Calculated results with some random noise added

When As on N's site next to Li on Ga's site in wurtzite GaN (P63mc) is calculated with approximate HSE06 hybrid DFT (remark: As_N–Li_Ga can rearrange into a lower defect), the charge-state transition level (0/+) referenced to the VBM is 0.86 eV.